ML estimates (not first-principles results).

ML-r2SCAN gives BaCs₃As [P4/nmm] an intrinsic resistivity at 300 K of 47 micro-ohm cm.